# Approximate values from a learned model (not simulated directly)

Compound & Space group & Case & Method & Remark & Result \\
\hline
ThAs2 & I41/amd & (112) surface & ML-RPBE & - & adsorption energy of CO by RPBE -0.62 eV \\
Ru₃Ag gate electrode on a-ZrO₂ & - & - & ML-DFT-r2SCAN & a learned potential made the glass; this method failed a lab check & effective work function 4.19 eV \\